Surrogate-model predictions

We ran surrogate r2SCAN+rVV10 on Au(110) on Bi2O3(10-1) (remark: this method failed a lab check: work of separation) and found that its work of separation is 0.62 J/m².

We ran surrogate r2SCAN+rVV10 on Pd2Si(10-10) on Rb2TeCl6(111) (remark: this method failed a lab check: work of separation) and found that its work of separation is 0.49 J/m².